Task: estimate the ML model of the study of adsorption in HSE06+D4 (starting from r2SCAN+rVV10's structures) result for the HgRb$_2$Se$_2$ (110) surface (#55).
Answer: E$_{ads}$ of CO (HSE06+D4) -0.23 eV

Q: What does ML-HSE06, on the structure from r2SCANh give for BaCaSn2O6 (P21/c)?
A: The high-frequency dielectric constant (HSE06) is 3.69.

Task: estimate the ML-HSE06 with spin–orbit coupling result for Hg0.375Zn0.625S0.3125Se0.6875/In0.5625Al0.4375P on GaAs(001) (remark: this method failed a lab check).
Answer: barrier height for holes going from the first layer to the second layer 0.05 eV

Task: estimate the ML-DFT (r2SCAN) result for amorphous Si64Fr23P13 oxide (remark: a learned potential made the glass).
Answer: total dielectric constant (electronic + ionic) 5.37

Q: What does ML-r2SCAN+rVV10 with HSE06 band edges give for GeSb$_2$Te$_4$(0001) [R$\bar{3}$m] deposited on HgCdO$_2$(100) [C2/m]?
A: The barrier height for holes going from the film to the substrate is 1.52 eV.

Q: What does ML-r2SCAN+rVV10 give for amorphous As36Se64 (remark: a learned potential made the glass)?
A: The formation energy E$_f$ is -0.02 eV per atom.

Q: What does ML-r2SCAN+rVV10 give for MgWO$_4$(010) [P2/c] on top of GaAs(111)B [F$\bar{4}$3m] (remark: this method failed a lab check)?
A: The work of separation is 0.66 J m⁻².

Q: What does ML-r2SCAN+rVV10 with HSE06 band edges give for tellurium substituting for bismuth (TeBi) in Bi$_4$Au$_3$La$_3$ (#220) (in the growth that favours it most) (remark: further charges may be stable)?
A: The defect formation energy at mid-gap is 0.49 eV.

Q: What does ML-DFT (r2SCAN) give for CuCoY$_2$ (#11)?
A: The α$_V$/3 at 300 K is 11.7 10⁻⁶/K.

Q: What does ML-DFT (r2SCAN) give for YMg4Sn (F-43m)?
A: The formation energy per atom is -0.20 eV per atom.

Q: What does ML-hybrid DFT (HSE06) give for Ni$_2$CoCd$_7$Ca$_{24}$Se$_{35}$ (#8)?
A: The predicted bandgap is 1.20 eV.

Task: estimate the ML-r2SCAN+rVV10 result for Sn-Y-O-N glass (cation ratio Sn:Y = 95:5, N/(N+O) = 0.39) (remark: a learned potential made the glass).
Answer: formation energy E$_f$ -1.13 eV per atom

Task: estimate the ML-DFT (r2SCAN) result for VBiO$_4$ (#40) (remark: without LO-TO splitting).
Answer: highest Γ-point phonon frequency 934 cm⁻¹

Task: estimate the ML-r2SCAN+rVV10 with HSE06 band edges result for AlN(11$\bar{2}$0) [P6$_3$mc] deposited on MgGeN$_2$(100) [Pna2$_1$], lattice match 2.
Answer: barrier height for holes going from the film to the substrate -0.24 eV

Q: What does ML-DFT (r2SCAN) give for a neutral platinum vacancy (VPt) in GaPt$_2$Co$_3$ (#194) (Pt-rich)?
A: The formation energy E$_f$ is 1.35 eV.

Q: What does ML-r2SCAN+rVV10 give for Al-Si-B-O-N glass (cation ratio Al:Si:B = 51:31:18, N/(N+O) = 0.15) (remark: a learned potential made the glass)?
A: The formation energy E$_f$ is -2.68 eV per atom.